Calculated results with some random noise added

Calculations on Ge on the Ga sublattice as a nearest neighbour of an interstitial H atom in wurtzite GaN in P63mc with approximate HSE06 yield a binding energy (positive if they attract) (between neutral defects) of 1.58 eV.
Calculations on the F interstitial carrying total charge -1 in 3C-SiC with approximate r2SCAN (remark: At the lowest form or the saddle a carrier is only weakly bound, and spreads over much of the supercell; At the highest saddle the closed shell isn't the lowest electronic state) yield a rate-limiting migration barrier (in all three dimensions) of 3.08 eV.
With approximate HSE06, we obtain for a complex of substitutional Mg on the Hf sublattice and Sr at a Hf site in Hf0.5Zr0.5O2 in hafnia's polar orthorhombic form, with Hf and Zr in alternate (001) planes a binding energy (positive if they attract) (Mg_Hf(-2) + Sr_Hf(-2) → Mg_Hf–Sr_Hf(-4)) of -0.79 eV.
Calculations on Ta on Hf's site next to interstitial H in HfO2 in Pca21 with approximate HSE06 yield an energy gain upon Ta_Hf(+1) + H_i(+1) → Ta_Hf–H_i(+2) of 0.09 eV.
With approximate HSE06, we obtain for a complex of the Hf-on-Si substitution and one S atom in place of a host O atom at nearest-neighbour separation in α-quartz SiO2 a transition level above valence band (+1/0) of 2.21 eV.
With approximate HSE06, we obtain for a C atom occupying an O site in m-ZrO2 (remark: C_O(+6) may not be converged; the host may rearrange around C_O(+4)) a +6/+4 transition level relative to the CBM (downward) of 3.13 eV.
Calculations on C on Si's site next to Zn on Si's site in diamond cubic Si in Fd-3m with approximate HSE06 yield a fixed-charge binding energy (q = -1) of 0.62 eV.